# Approximate values from a learned model for known or invented materials (not first-principles results)

We ran ML-r2SCAN on a neutral vacant tin site in SnTi₅Pb₃Ba₃O₁₈ (space group Cm, No. 8) (in the tin-rich limit) and found that its defect formation enthalpy ΔH_f is 7.31 eV. We ran ML-r2SCAN on a neutral vacant copper site in SnCu₃ (space group P4/nmm, No. 129) (in the copper-rich limit) and found that its defect formation enthalpy ΔH_f is 0.17 eV.